Estimates from a network trained on simulations.

Si0.46Te0.28Y0.22Ti0.04O1.89 glass; ML-r²SCAN+rVV10 (remark: a learned potential made the glass); mean cationic coordination number ⟨CN⟩ 4.61
O2Zn7 [C2/m]; ML-r2SCAN; θ_Debye 328 K
ZrYAs2 [Fd-3m]; ML-r2SCAN; solar absorptance α_s (opaque) 56.0 %
HfY2Rb2S6 [C2/m]; ML-r²SCAN+rVV10 shifted to the HSE06 gap; η_max of an ideal 0.5 μm thick solar cell (direct transitions only) 0.5 %